# Neural-network predictions for materials that may not exist

Within ML-DFT-r2SCAN, Y2MgTaN [P4/mmm] is found to have an imaginary part of the interband dielectric function at 5 eV of 5.10.

KZnBa3F9 [P-6c2, #188] was studied in ML-DFT-r2SCAN, where its max. thickness-shear k² equals 1.8 %.

Within ML-r2SCAN+rVV10, Ag2CaUSe4 [P2/m, #10] is found to have a saturation magnetic polarisation J_s of 0.083 T.

WMoGaB2 [Pmmn, #59] was studied in ML-DFT-r2SCAN, where its localised surface plasmon Q factor (−ε_1/ε_2) for 633 nm light equals 0.01.